Estimates, from a fitted model

For each compound: ML-estimated band gap [eV]; ML-estimated melting point T_m [kelvins]; ML-estimated bulk modulus [GPa]
CaCl1.98Br0.02 is 7.62, 1064, 25.7
Zn2S3O8 is 5.06, 765, 36.1
Ba6Sm3In7Te6Se15 is 1.89, 1265, 34.1
La0.95Ce0.05CuO2.968 (lanthanum cerium copper oxide) is 0.71, 1762, 162
CsZnFeO3 (cesium zinc iron oxide) is 2.72, 1443, 62
Cs3Ce2Pb6Br21 (cesium cerium lead bromide) is 2.87, 767, 14.3
Zn0.23Cd0.77S (zinc cadmium sulfide) is 2.62, 1593, 63
NaTbP2S6 [P-1] is 2.75, 1087, 34.9
BaLa2Mg0.03Zn0.97S5 [I4/mcm] is 2.82, 1702, 62
MgSnAs2 (magnesium tin arsenide) is 1.11, 1051, 54
Ba3Gd2(PSe4)4 is 2.28, 1196, 30.3
Ag2Be0.99Mg0.01GeS4 is 2.89, 1169, 72
Zn(BrO3)2 [P21] is 4.88, 543, 19.5
Al0.4In0.6N (aluminum indium nitride) is 2.38, 1931, 159
Cu0.92Cd0.08SeO4 [Cmcm] is 2.74, 877, 49.3
CsGdTe2 is 2.34, 1567, 27.2
As7.92Sb0.08S8.1 is 2.28, 584, 10.7
Li0.96Na0.04EuH3 (lithium sodium europium hydride) is 1.51, 997, 41.9
Sb1.9Ta0.1WO6 is 2.38, 1155, 53
La0.45Y0.55H3 (lanthanum yttrium hydride) is 2.27, 1319, 73
K2Hg3Te4 (potassium mercury telluride) [Ibam] is 1.58, 863, 21.1
Cs2NbCuS4 (cesium niobium copper sulfide) [Fddd] is 2.73, 1195, 20.1
RuSi0.2Ge0.8 is 0.18, 1757, 184
V1.94Ir0.06Cu3O8 (vanadium iridium copper oxide) is 1.93, 1198, 55